Learned estimates of DFT results for materials that may not exist (not simulated directly).

ML-r²SCAN+rVV10 run on amorphous Si0.79Al0.11Y0.1O1.069N0.551 (remark: a learned potential made the glass) finished: E-modulus = 129 GPa
ML-r²SCAN+rVV10 run on amorphous Si0.54Al0.26B0.2O1.423N0.232 (remark: a learned potential made the glass) finished: E-modulus = 85 GPa
ML-r²SCAN+rVV10 run on amorphous 94.7SiO2-3.2La2O3-2.1B2O3 (mol%) (remark: a learned potential made the glass) finished: E-modulus = 63 GPa
ML-r²SCAN+rVV10 run on amorphous Si0.74Y0.14B0.09Zr0.03O0.942N0.628 (remark: a learned potential made the glass) finished: E-modulus = 121 GPa
ML-DFT (r2SCAN) run on amorphous Co62Al31Mo7 (remark: a learned potential made the glass; the modulus is about 15% above a fully relaxed glass's) finished: E-modulus = 159 GPa
ML-r²SCAN+rVV10 run on amorphous 46.8HfO2-17La2O3-30.4ZrO2-5.8TiO2 (mol%) (remark: a learned potential made the glass) finished: E-modulus = 117 GPa
ML-r²SCAN+rVV10 run on amorphous N66Y34 oxide (remark: a learned potential made the glass) finished: E-modulus = 54 GPa
ML-r²SCAN+rVV10 run on amorphous 88.7La2O3-11.3SiO2 (mol%) (remark: a learned potential made the glass) finished: E-modulus = 77 GPa
ML-DFT (r2SCAN) run on amorphous Ni60Zr25B15 (remark: a learned potential made the glass; the modulus is about 15% above a fully relaxed glass's) finished: E-modulus = 123 GPa
ML-r²SCAN+rVV10 run on amorphous B53C37H10 (ρ = 2.175 g/cm³) (remark: a learned potential made the glass) finished: E-modulus = 251 GPa
ML-DFT (r2SCAN) run on amorphous Os83Ta13Bi4 (remark: a learned potential made the glass; the modulus is about 15% above a fully relaxed glass's) finished: E-modulus = 198 GPa
ML-r²SCAN+rVV10 run on amorphous 36SiO2-27TeO2-24.7ZrO2-12.4Al2O3 (mol%) (remark: a learned potential made the glass) finished: E-modulus = 73 GPa
ML-DFT (r2SCAN) run on amorphous Ta53B38Co4Si5 (remark: a learned potential made the glass; the modulus is about 15% above a fully relaxed glass's) finished: E-modulus = 262 GPa
ML-r²SCAN+rVV10 run on amorphous 67.8SiO2-21.1MgO-11.1P2O5 (mol%) (remark: a learned potential made the glass) finished: E-modulus = 65 GPa
ML-r²SCAN+rVV10 run on amorphous 59Nb2O5-41Lu2O3 (mol%) (remark: a learned potential made the glass) finished: E-modulus = 89 GPa
ML-r²SCAN+rVV10 run on amorphous 49La2O3-32Al2O3-19Nb2O5 (mol%) (remark: a learned potential made the glass) finished: E-modulus = 89 GPa